# Output of a DFT surrogate for real and hypothetical materials

## interface between RuAl(110) and SiO2(110) (rutile structure)
ML-r2SCAN+rVV10 with HSE06 band edges results
electron barrier: 3.63 eV

## fluorite-type DyH2(111)/tetragonal Ag2BaGeS4(100) stack
ML-r2SCAN+rVV10 results
remark: this method failed a lab check
work of separation: 1.15 J/m²